Predictions of a model fitted to DFT (not calculations)

When BaLi₄Sn₂Te₃Se₄ (Pm) is calculated with ML-r2SCAN+rVV10 and r2SCAN, the absolute value of the hydrostatic piezoelectric charge coefficient is 1.73 pC/N. When La14Al7CrPd7AuSe37 (Cmc21) is calculated with ML-DFT (r2SCAN), the minimum phonon thermal conductivity is 0.521 W/mK.